Estimates for ideal, clean interfaces

Crystal & Theory & Remark & Work of separation [J/m²] \\
\hline
cubic Ba3SnO(110) grown on α-Pa(101) & surrogate r2SCAN+rVV10 & - & 1.31 \\
Cmcm YGe3(001) on P42/mnm V8N(100) & surrogate r2SCAN+rVV10 & - & 3.54 \\
bcc Ta(110) grown on cubic TiRu(111) & surrogate r2SCAN+rVV10 & - & 4.83 \\
La(001) on a RuO2(110) substrate & surrogate r2SCAN+rVV10 & this method has passed no lab check, and failed one on pairs that react & 4.85 \\
I4/mcm CoSn2(101) on P-3m1 La2O2Se(01-11) & surrogate r2SCAN+rVV10 & this method failed a lab check: work of separation & 0.58 \\
P-3m1 Ni2In3(01-11) on P4/nmm BaHI(001) & surrogate r2SCAN+rVV10 & this method failed a lab check: work of separation & 0.29 \\
Al(001) on a corundum-structured In2O3(01−12) substrate & surrogate r2SCAN+rVV10 & this method failed a lab check: a work of adhesion's change between two substrates & 2.3 \\
cubic CsHgF3(100) grown on orthorhombic GeS(100) & surrogate r2SCAN+rVV10 & - & 0.6 \\
cubic Laves phase PrPt2(110) grown on fcc Rh(100) & surrogate r2SCAN+rVV10 & - & 4.19 \\
hexagonal Nb2GaC(0001) grown on orthorhombic PdGe(111) & surrogate r2SCAN+rVV10 & - & 3.95 \\
cubic YH2(110) grown on rhombohedral Ba3W2O9(01-12) & surrogate r2SCAN+rVV10 & this method failed a lab check: work of separation & 1.26 \\
cubic DyH2(110) grown on monoclinic Nb2Se(001) & surrogate r2SCAN+rVV10 & - & 1.39 \\
C2/m Ta2Te3(20-1) on R-3m MgAl2Se4(0001) & surrogate r2SCAN+rVV10 & this method failed a lab check: work of separation & 0.22 \\
Pu2C3-type Y2C3(100) grown on tetragonal InGaAs2(001) [zincblende (100)] & surrogate r2SCAN+rVV10 & this method failed a lab check: work of separation & 2.01 \\
F-43m SiC(110) on Fm-3m MnS(100) & surrogate r2SCAN+rVV10 & - & 1.23 \\
monoclinic Pt3Si(10-1) grown on rhombohedral BiAlO3(11-20) & surrogate r2SCAN+rVV10 & this method failed a lab check: work of separation & 2.23 \\
tetragonal Ti4O5(100) grown on orthorhombic Pd3Te2(110) & surrogate r2SCAN+rVV10 & - & 2.51 \\
orthorhombic Mo2C(010) grown on cubic CoGa(110) & surrogate r2SCAN+rVV10 & - & 3.71 \\
cubic FeRh(110) grown on cubic BaF2(111) & surrogate r2SCAN+rVV10 & this method failed a lab check: work of separation & 0.75 \\
P63/m Ti3Se4(11-20) on P4/mmm FeNi(100) & surrogate r2SCAN+rVV10 & - & 1.67 \\
Pnnm Zr2Se(110) on P41212 SiO2(001) & surrogate r2SCAN+rVV10 & this method failed a lab check: work of separation & 2.74 \\
hexagonal Ho(10-10) grown on orthorhombic NbB(111) & surrogate r2SCAN+rVV10 & - & 3.68 \\
cubic CaSe(100) grown on cubic NaCl(110) & surrogate r2SCAN+rVV10 & - & 0.35 \\
tetragonal Ba2ZnN2(001) grown on tetragonal Ga2Te5(121) & surrogate r2SCAN+rVV10 & - & 0.84 \\
Cmcm YGe(111) on I4/mmm Gd2BiO2(001) & surrogate r2SCAN+rVV10 & - & 1.97 \\
Au(001) on Re-ended ReB2(0001) (rhenium diboride structure) & surrogate r2SCAN+rVV10 & this method has passed no lab check, and failed one on pairs that react & 3.59 \\
CsCl-type SmRh(100) grown on orthorhombic KNbO3(100) & surrogate r2SCAN+rVV10 & this method failed a lab check: work of separation & 1.44 \\
Fm-3m Li2S(110) on I-42m Ag2ZnSnS4(001) & surrogate r2SCAN+rVV10 & - & 0.6 \\
Pb(111) on an α-cristobalite-structured SiO2(001) substrate & surrogate r2SCAN+rVV10 & this method failed a lab check: a work of adhesion's change between two substrates & 0.85 \\
rutile IrO2(101) grown on hexagonal Ni3N(0001) & surrogate r2SCAN+rVV10 & - & 3.33 \\
cubic Si(111) grown on monoclinic Ga2O3(100) & surrogate r2SCAN+rVV10 & - & 1.06 \\
P6/mmm YGa2(0001) on P4/mbm Hf3Si2(100) & surrogate r2SCAN+rVV10 & - & 2.92 \\